# Output of a DFT surrogate for possibly hypothetical materials

When a-YHfMgZrOxNy (Y:Hf:Mg:Zr = 48:31:16:5, O:N = 54:46) is calculated with ML-r2SCAN+rVV10 (remark: a learned potential made the glass), the density ρ is 6.39 g/cm³.
When a-Ta0.73Si0.27O2.365 is calculated with ML-r2SCAN+rVV10 (remark: a learned potential made the glass), the density ρ is 6.08 g/cm³.
We ran ML-r2SCAN+rVV10 on a-Si0.8K0.13Na0.07O1.7 (remark: a learned potential made the glass) and found that its density ρ is 2.24 g/cm³.
When a-Ti0.32Zr0.25Sc0.24La0.19O1.785 is calculated with ML-r2SCAN+rVV10 (remark: a learned potential made the glass), the density ρ is 4.90 g/cm³.
We ran ML-r2SCAN+rVV10 on a-Zr0.5Y0.29Ta0.21O1.96 (remark: a learned potential made the glass) and found that its density ρ is 6.12 g/cm³.
We ran ML-r2SCAN+rVV10 on amorphous Al53Zn28Te19 oxide (remark: a learned potential made the glass) and found that its density ρ is 4.35 g/cm³.
When amorphous Hf51La32Zr17 oxide is calculated with ML-r2SCAN+rVV10 (remark: a learned potential made the glass), the density ρ is 7.66 g/cm³.
When amorphous Al52P25Si13K10 oxide is calculated with ML-r2SCAN+rVV10 (remark: a learned potential made the glass), the density ρ is 2.52 g/cm³.
We ran ML-r2SCAN+rVV10 on a-Ti0.7La0.21Si0.09O1.895 (remark: a learned potential made the glass) and found that its density ρ is 4.42 g/cm³.
We ran ML-r2SCAN+rVV10 on amorphous In47Hf26Sn18Si9 oxide (remark: a learned potential made the glass) and found that its density ρ is 7.12 g/cm³.
When amorphous Sn48S46Ga6 oxide is calculated with ML-r2SCAN+rVV10 (remark: a learned potential made the glass), the density ρ is 4.46 g/cm³.
We ran ML-r2SCAN+rVV10 on a-Cr0.22Ge0.05As0.21Se0.52 (remark: a learned potential made the glass) and found that its density ρ is 4.62 g/cm³.